Estimated by a model fitted to DFT

* Sn(110)/Nb<sub>2</sub>AlC(0001) junction: surrogate r²SCAN+rVV10 work of separation per unit area 3.36 J/m^2
* Si(100)/cubic C(100) junction: surrogate r²SCAN+rVV10 work of separation per unit area 4.54 J/m^2
* SnO<sub>2</sub>(110)/BeP<sub>2</sub>(11-1) junction: surrogate r²SCAN+rVV10 work of separation per unit area 1.53 J/m^2
* Fm-3m Co(100) on Pm-3m HfRu(100): surrogate r²SCAN+rVV10 work of separation per unit area 4.55 J/m^2
* Pnma CoB(110) on Fm-3m NbN(100): surrogate r²SCAN+rVV10 work of separation per unit area 3.13 J/m^2
* CoPt(001)/ScAl<sub>3</sub>(100) junction: surrogate r²SCAN+rVV10 work of separation per unit area 4.08 J/m^2
* Ti(0001) coating on wolframite-structured ZnWO<sub>4</sub>(010): surrogate r²SCAN+rVV10 (remark: this method failed a lab check: a work of adhesion's change between two substrates) interface separation energy 3.62 J/m^2
* ZrRh<sub>3</sub>(100)/InS(010) junction: surrogate r²SCAN+rVV10 (remark: this method failed a lab check: work of separation) work of separation per unit area 2.92 J/m^2
* P63/mcm Zr5Si3(10-10) on P63/mmc Nb2GaC(0001): surrogate r²SCAN+rVV10 work of separation per unit area 4.6 J/m^2
* InN(10-10)/V<sub>2</sub>MoO<sub>8</sub>(010) junction: surrogate r²SCAN+rVV10 work of separation per unit area 1.47 J/m^2
* R-3 TiNb3O6(10-11) on Fddd Sc2Se3(001): surrogate r²SCAN+rVV10 work of separation per unit area 1.17 J/m^2
* V<sub>3</sub>Sb(110)/HoAs(100) junction: surrogate r²SCAN+rVV10 work of separation per unit area 2.71 J/m^2
* NbAu<sub>2</sub>(10-11)/Hf<sub>5</sub>Te<sub>4</sub>(110) junction: surrogate r²SCAN+rVV10 work of separation per unit area 1.82 J/m^2
* FePt(100)/ThRh<sub>3</sub>(100) junction: surrogate r²SCAN+rVV10 work of separation per unit area 4.83 J/m^2
* BaNbO<sub>3</sub>(100)/SrSe(100) junction: surrogate r²SCAN+rVV10 (remark: this method failed a lab check: work of separation) work of separation per unit area 0.76 J/m^2
* Pd<sub>3</sub>Sn(110)/CuS<sub>2</sub>(100) junction: surrogate r²SCAN+rVV10 work of separation per unit area 1.74 J/m^2
* Ru(0001)/Li<sub>2</sub>PdO<sub>2</sub>(001) junction: surrogate r²SCAN+rVV10 (remark: this method failed a lab check: work of separation) work of separation per unit area 1.27 J/m^2
* HfTe<sub>3</sub>(001)/Sb(0001) junction: surrogate r²SCAN+rVV10 work of separation per unit area 0.36 J/m^2
* P21/c Co2Al9(101) on Fm-3m Pb(111): surrogate r²SCAN+rVV10 work of separation per unit area 1.74 J/m^2
* P63/mmc Co(0001) on F-43m HfPdSn(100): surrogate r²SCAN+rVV10 (remark: this method failed a lab check: work of separation) work of separation per unit area 3.41 J/m^2
* Ir<sub>3</sub>Si(101)/PtS(112) junction: surrogate r²SCAN+rVV10 (remark: this method failed a lab check: work of separation) work of separation per unit area 2.68 J/m^2
* P4/mbm Hf3Si2(110) on Fm-3m Al(100): surrogate r²SCAN+rVV10 work of separation per unit area 3.6 J/m^2
* Ti<sub>2</sub>GaN(0001)/tetragonal MoO<sub>2</sub>(100) junction: surrogate r²SCAN+rVV10 work of separation per unit area 4.73 J/m^2
* PtTe(0001)/Cu<sub>3</sub>Au(111) junction: surrogate r²SCAN+rVV10 work of separation per unit area 1.34 J/m^2